We used a machine-learned model to estimate what the named method would give for every value below; these are not calculations or measurements. Some random noise has been added.

The predicted work of separation for Fe(110) in contact with MnP-type NiGe(011) across an interface containing H at a dose of 1.1e15 cm^-2 (remark: not checked against measurements), using surrogate r2SCAN, is 2.0 J/m².
If surrogate r2SCAN is used for an extra C atom between lattice sites sitting between the Ag film and the Si(110) surface (remark: an idealized interface), the resulting best-site segregation energy (interface minus semiconductor interior) is -1.4 eV.
The surrogate HSE06 prediction for the stepwise interstitial binding energy of the Zn4V cluster in Si (Fd-3m) with an interstitial Pt atom attached (remark: all defects neutral) is 2.1 eV.
Note that the surrogate HSE06 total complex binding energy (summed formation energies of the neutral constituents minus that of the neutral cluster) for a vacancy whose nearest neighbours include two N and one As in germanium is about 5.1 eV.
With exchange and correlation described by surrogate r2SCAN, the relaxed film-substrate work of separation for Fe2P-type Pd2Si(11-21) covered first with 0.21 ML of S and then with TiN(001) (remark: not checked against measurements) is 0.5 J/m².
